# Surrogate-model predictions for possibly hypothetical materials (not calculations)

[ML-r2SCAN] Sc₃RuPd₂ intermetallic [P4/mmm]: shear modulus = 50 GPa